# Predictions of a model fitted to DFT for known or invented materials (not calculations)

an ML model of a dielectric-dependent hybrid + spin-orbit coupling gives the interface of SrZr0.75Sn0.25O3 with LaSc0.75Lu0.25O3, (001) orientation, at the in-plane lattice constant of Ba0.5Pb0.5Hf0.5Ti0.5O3 (remark: this method failed a lab check) a conduction band offset of LaSc0.75Lu0.25O3 with respect to SrZr0.75Sn0.25O3 of 0.62 eV.
an ML model of a dielectric-dependent hybrid + spin-orbit coupling gives the interface of β-Al1.5Ga0.5O3 with β-Al1.25In0.5Ga0.25O3, (010) orientation, at the in-plane lattice constant of β-Al1.5Ga0.5O3 (remark: this method failed a lab check) a conduction band offset of β-Al1.25In0.5Ga0.25O3 with respect to β-Al1.5Ga0.5O3 of -1.32 eV.
an ML model of a dielectric-dependent hybrid + spin-orbit coupling gives β-Al0.25In0.5Ga1.25O3/β-In0.25Ga1.75O3 on β-AlGaO3(001) (remark: this method failed a lab check) a conduction band offset of β-In0.25Ga1.75O3 with respect to β-Al0.25In0.5Ga1.25O3 of 0.07 eV.
an ML model of a dielectric-dependent hybrid + spin-orbit coupling predicts that β-Al0.75Ga1.25O3/β-Al0.75In0.5Ga0.75O3 on β-AlIn0.25Ga0.75O3(−201) (remark: this method failed a lab check) has a conduction band offset of β-Al0.75In0.5Ga0.75O3 with respect to β-Al0.75Ga1.25O3 of -0.39 eV.
an ML model of a dielectric-dependent hybrid + spin-orbit coupling predicts that NaTaO3/BiAlO3 on LSAT(001) (remark: this method failed a lab check) has a conduction band offset of BiAlO3 with respect to NaTaO3 of -0.78 eV.
an ML model of a dielectric-dependent hybrid + spin-orbit coupling gives the interface of NaSbO3 with CaSnO3, (001) orientation, at the in-plane lattice constant of KNbO3 (remark: this method failed a lab check) a conduction band offset of CaSnO3 with respect to NaSbO3 of 1.84 eV.
an ML model of a dielectric-dependent hybrid + spin-orbit coupling predicts that the interface of AgNbO3 with KNb0.25Sb0.75O3, (001) orientation, at the in-plane lattice constant of SrTiO3 (remark: this method failed a lab check) has a conduction band offset of KNb0.25Sb0.75O3 with respect to AgNbO3 of 0.06 eV.
an ML model of a dielectric-dependent hybrid + spin-orbit coupling gives β-Ga2O3/β-Al0.25In0.5Ga1.25O3 on β-Al1.25Ga0.75O3(010) (remark: this method failed a lab check) a conduction band offset of β-Al0.25In0.5Ga1.25O3 with respect to β-Ga2O3 of -0.40 eV.
an ML model of a dielectric-dependent hybrid + spin-orbit coupling gives the interface of Sr0.5Ca0.5Hf0.25Sn0.75O3 with SrHfO3, (001) orientation, at the in-plane lattice constant of SrHfO3 (remark: this method failed a lab check) a conduction band offset of SrHfO3 with respect to Sr0.5Ca0.5Hf0.25Sn0.75O3 of 1.40 eV.
an ML model of a dielectric-dependent hybrid + spin-orbit coupling predicts that β-AlIn0.25Ga0.75O3/β-Al0.5In0.25Ga1.25O3 on β-Al0.5Ga1.5O3(010) (remark: this method failed a lab check) has a conduction band offset of β-Al0.5In0.25Ga1.25O3 with respect to β-AlIn0.25Ga0.75O3 of -0.41 eV.
an ML model of a dielectric-dependent hybrid + spin-orbit coupling predicts that SrSnO3/LaSc0.5Y0.5O3 on KNbO3(001) (remark: this method failed a lab check) has a conduction band offset of LaSc0.5Y0.5O3 with respect to SrSnO3 of 2.86 eV.
an ML model of a dielectric-dependent hybrid + spin-orbit coupling predicts that the interface of KNb0.5Sb0.5O3 with K0.5Ag0.5Nb0.75Sb0.25O3, (001) orientation, at the in-plane lattice constant of SrSnO3 (remark: this method failed a lab check) has a conduction band offset of K0.5Ag0.5Nb0.75Sb0.25O3 with respect to KNb0.5Sb0.5O3 of -0.94 eV.
an ML model of a dielectric-dependent hybrid + spin-orbit coupling predicts that the interface of LaScO3 with SrSnO3, (001) orientation, at the in-plane lattice constant of PbSnO3 (remark: this method failed a lab check) has a conduction band offset of SrSnO3 with respect to LaScO3 of -2.59 eV.
an ML model of a dielectric-dependent hybrid + spin-orbit coupling predicts that the interface of PbSnO3 with PbZr0.25Ti0.75O3, (001) orientation, at the in-plane lattice constant of PbSnO3 (remark: this method failed a lab check) has a conduction band offset of PbZr0.25Ti0.75O3 with respect to PbSnO3 of -0.19 eV.
an ML model of a dielectric-dependent hybrid + spin-orbit coupling predicts that BiScO3/NaNb0.75Sb0.25O3 on BaTiO3(001) (remark: this method failed a lab check) has a conduction band offset of NaNb0.75Sb0.25O3 with respect to BiScO3 of -0.93 eV.
an ML model of a dielectric-dependent hybrid + spin-orbit coupling gives the interface of CaSnO3 with LaAl0.5Sc0.5O3, (001) orientation, at the in-plane lattice constant of KNbO3 (remark: this method failed a lab check) a conduction band offset of LaAl0.5Sc0.5O3 with respect to CaSnO3 of 2.24 eV.
an ML model of a dielectric-dependent hybrid + spin-orbit coupling predicts that β-Al0.25In0.5Ga1.25O3/β-Al0.75In0.5Ga0.75O3 on β-In0.25Ga1.75O3(−201) (remark: this method failed a lab check) has a conduction band offset of β-Al0.75In0.5Ga0.75O3 with respect to β-Al0.25In0.5Ga1.25O3 of 0.24 eV.
an ML model of a dielectric-dependent hybrid + spin-orbit coupling gives Ba0.5Ca0.5Zr0.75Sn0.25O3/PbHfO3 on SrTiO3(001) (remark: this method failed a lab check) a conduction band offset of PbHfO3 with respect to Ba0.5Ca0.5Zr0.75Sn0.25O3 of -1.66 eV.
an ML model of a dielectric-dependent hybrid + spin-orbit coupling predicts that the interface of Sr0.5Ca0.5HfO3 with Ba0.5Ca0.5Sn0.25Ge0.75O3, (001) orientation, at the in-plane lattice constant of KNbO3 (remark: this method failed a lab check) has a conduction band offset of Ba0.5Ca0.5Sn0.25Ge0.75O3 with respect to Sr0.5Ca0.5HfO3 of -3.63 eV.
an ML model of a dielectric-dependent hybrid + spin-orbit coupling predicts that the interface of β-Al0.5Ga1.5O3 with β-Al1.5In0.5O3, (001) orientation, at the in-plane lattice constant of β-Al1.5In0.5O3 (remark: this method failed a lab check) has a conduction band offset of β-Al1.5In0.5O3 with respect to β-Al0.5Ga1.5O3 of 0.42 eV.
an ML model of a dielectric-dependent hybrid + spin-orbit coupling gives the interface of CaZrO3 with YLuO3, (001) orientation, at the in-plane lattice constant of PrScO3 (remark: this method failed a lab check) a conduction band offset of YLuO3 with respect to CaZrO3 of 1.21 eV.
an ML model of a dielectric-dependent hybrid + spin-orbit coupling gives the interface of PbTiO3 with YScO3, (001) orientation, at the in-plane lattice constant of AgNbO3 (remark: this method failed a lab check) a conduction band offset of YScO3 with respect to PbTiO3 of 3.30 eV.
an ML model of a dielectric-dependent hybrid + spin-orbit coupling predicts that the interface of LaInO3 with BaZr0.75Hf0.25O3, (001) orientation, at the in-plane lattice constant of LaYO3 (remark: this method failed a lab check) has a conduction band offset of BaZr0.75Hf0.25O3 with respect to LaInO3 of 0.27 eV.
an ML model of a dielectric-dependent hybrid + spin-orbit coupling gives the interface of CaZrO3 with KTa0.75Nb0.25O3, (001) orientation, at the in-plane lattice constant of LaGaO3 (remark: this method failed a lab check) a conduction band offset of KTa0.75Nb0.25O3 with respect to CaZrO3 of -2.51 eV.